| Formula | Method | Remark | Mass per unit volume [g/cm3] |
|---|---|---|---|
| amorphous Ge46Te38Se16 | ML-r2SCAN+rVV10 | a learned potential made the glass | 5.29 |
| amorphous Ge86Hf12S2 oxide | ML-r2SCAN+rVV10 | a learned potential made the glass | 4.21 |